crystal & method & result \\
\hline
R-3m CsICl2(10-11) on P21/c BaO2H2(10-1), fit 2 & ML-r2SCAN+rVV10 with HSE06 band edges & valence offset (film less substrate) 0.11 eV \\
interface between ZrTe3 and AlGaN2(10-10) & ML-r²SCAN & interface energy 1.38 J/m² \\